Within ML-r2SCAN, Mg12Pd2Rh17S [P4mm, #99] is found to have a unscreened plasma energy of free electrons of 4.3 eV.
Within ML-r2SCAN, VRhPF [P4/nmm] is found to have a unscreened plasma energy of free electrons of 2.4 eV.
InAu5Ge [P4/mmm, #123] was studied in ML-r2SCAN, where its unscreened plasma energy of free electrons equals 7.5 eV.
HfV4Ga2Ni2 [P3m1, #156] was studied in ML-r2SCAN, where its unscreened plasma energy of free electrons equals 1.9 eV.
Within ML-r2SCAN, MgHf2In3 [Cmmm, #65] is found to have a unscreened plasma energy of free electrons of 4.5 eV.
Ti4SiPN2 [P-6m2, #187] was studied in ML-r2SCAN, where its unscreened plasma energy of free electrons equals 4.0 eV.
Al3NiRu2 [Cmmm, #65] was studied in ML-r2SCAN, where its unscreened plasma energy of free electrons equals 4.8 eV.
Within ML-r²SCAN+rVV10, Hf2In3C5 [P4/mbm, #127] is found to have a unscreened plasma energy of free electrons of 3.5 eV.
Ca2Ir2O7 [Fd-3m] was studied in ML-r2SCAN, where its unscreened plasma energy of free electrons equals 2.1 eV.
Within ML-r²SCAN+U, Ti4LaO5 [C2/m, #12] is found to have a unscreened plasma energy of free electrons of 2.2 eV.
Within ML-r2SCAN, Ni6AuMg5 [P2/m, #10] is found to have a unscreened plasma energy of free electrons of 4.7 eV.
YZrInCuRh4 [P2/m, #10] was studied in ML-r2SCAN, where its unscreened plasma energy of free electrons equals 3.7 eV.
Within ML-r2SCAN, LaCu2SbN [Cmcm, #63] is found to have a unscreened plasma energy of free electrons of 3.5 eV.
Ba3CaZn4 [P4/mmm, #123] was studied in ML-r2SCAN, where its unscreened plasma energy of free electrons equals 4.2 eV.
Within ML-r2SCAN, Y4AuC2Ge [P-6m2, #187] is found to have a unscreened plasma energy of free electrons of 3.0 eV.
Within ML-r2SCAN, CaMgAg2Zn2 [P-3m1] is found to have a unscreened plasma energy of free electrons of 6.8 eV.